Predictions of a model fitted to DFT (not calculations):

1. InGa₄Hf₅ (space group P4/mmm): ML-r2SCAN ρλ product along the best axis 9.5 ×10⁻¹⁶ Ω m²
2. Ce4InTeSe2 (space group Imma): ML-r2SCAN+rVV10 ρλ product along the best axis 31.1 ×10⁻¹⁶ Ω m²
3. ZnAg₂AsS₄ (space group I4̄2m): ML-r2SCAN ρλ product along the best axis 31.3 ×10⁻¹⁶ Ω m²
4. CuRhLa₃ (space group C2/m): ML-r2SCAN ρλ product along the best axis 21.2 ×10⁻¹⁶ Ω m²
5. WRh₂Ni₃Co₂Cr (space group P2/m): ML-r2SCAN ρλ product along the best axis 10.6 ×10⁻¹⁶ Ω m²
6. Sn₂ZnMg₃ (space group Fmm2): ML-r2SCAN ρλ product along the best axis 11.9 ×10⁻¹⁶ Ω m²
7. NbPd6Ga (space group P4/mmm): ML-r2SCAN ρλ product along the best axis 36.0 ×10⁻¹⁶ Ω m²
8. La2Cu15Al2 (space group R-3m): ML-r2SCAN ρλ product along the best axis 13.4 ×10⁻¹⁶ Ω m²
9. GaTaHf (space group Ima2): ML-r2SCAN ρλ product along the best axis 12.7 ×10⁻¹⁶ Ω m²
10. CuCrYGe₂ (space group I4̄m2): ML-r2SCAN ρλ product along the best axis 21.0 ×10⁻¹⁶ Ω m²
11. SrY2Ge2Te (space group Pmmn): ML-r2SCAN ρλ product along the best axis 25.1 ×10⁻¹⁶ Ω m²
12. AuRuLa (space group Pnma): ML-r2SCAN ρλ product along the best axis 22.9 ×10⁻¹⁶ Ω m²
13. V12MoSn3 (space group Pmmm): ML-r2SCAN ρλ product along the best axis 19.2 ×10⁻¹⁶ Ω m²
14. WCu4 (space group I4/m): ML-r2SCAN ρλ product along the best axis 10.8 ×10⁻¹⁶ Ω m²
15. FeNbTi₄ (space group C2/m): ML-r2SCAN ρλ product along the best axis 10.4 ×10⁻¹⁶ Ω m²
16. Al₂Sn₃Sr₃ (space group Cmcm): ML-r2SCAN ρλ product along the best axis 50.7 ×10⁻¹⁶ Ω m²
17. ZnFe₄Zr₅ (space group P4/mmm): ML-r2SCAN ρλ product along the best axis 15.3 ×10⁻¹⁶ Ω m²
18. ScGeP (space group Cmcm): ML-r2SCAN+rVV10 ρλ product along the best axis 12.0 ×10⁻¹⁶ Ω m²
19. Ru₂CoLa₈ (space group C2/m): ML-r2SCAN ρλ product along the best axis 23.3 ×10⁻¹⁶ Ω m²
20. Ir₂ZrS₂ (space group I4/mmm): ML-r2SCAN ρλ product along the best axis 16.0 ×10⁻¹⁶ Ω m²
21. InPuLa₂ (space group I4/mmm): ML-r2SCAN ρλ product along the best axis 22.4 ×10⁻¹⁶ Ω m²
22. PdY₂ (space group Pnnm): ML-r2SCAN ρλ product along the best axis 17.8 ×10⁻¹⁶ Ω m²
23. GaZn₃Cu₈ (space group P1): ML-r2SCAN ρλ product along the best axis 8.2 ×10⁻¹⁶ Ω m²
24. MnRh4Sb3 (space group Pmmm): ML-r2SCAN ρλ product along the best axis 12.9 ×10⁻¹⁶ Ω m²